Task: estimate the ML-DFT (r2SCAN) result for the neutral scandium vacancy in Al2CuSc (P4/mmm) (Sc-rich).
Answer: ΔEf 2.20 eV

Task: estimate the ML-DFT (r2SCAN) result for the neutral sulfur vacancy in N2SY4 (C2/m) (S-rich).
Answer: ΔEf 4.88 eV

Task: estimate the ML-hybrid DFT (HSE06) result for the neutral oxygen vacancy in GeO4Ru (Cmmm) (O-rich).
Answer: ΔEf 3.83 eV

Task: estimate the ML-DFT (r2SCAN) result for the neutral antimony vacancy in InSb3Ti2 (P-4m2) (Sb-rich).
Answer: ΔEf 1.54 eV

Task: estimate the ML-r²SCAN+U result for a neutral Mg vacancy in MgGe2O4 (I41/amd) (Mg-rich).
Answer: ΔEf 6.58 eV

Q: What does ML-DFT (r2SCAN) give for the neutral nitrogen vacancy in La2N5TaV (P21) (N-rich)?
A: The ΔEf is 2.58 eV.

Task: estimate the ML-DFT (r2SCAN) result for the neutral tantalum vacancy in C4HfTa3 (Pm-3m) (Ta-rich).
Answer: ΔEf 4.16 eV

Q: What does ML-DFT (r2SCAN) give for a neutral O vacancy in CaBiZnVO6 (P21/m) (O-rich)?
A: The ΔEf is 3.97 eV.